# ML estimates for known or invented materials (not simulated directly)

At the ML-r2SCAN with spin–orbit coupling level, rubidium nickel oxide (Rb₆Ni₂O₅) (C2/m) shows a spin-splitting parameter α of the valence band of 0.0000 eV Å. At the ML-r2SCAN with spin–orbit coupling level, C12H32Au2F8N2O6 (P-1) shows a spin-splitting parameter α of the valence band of 0.0000 eV Å.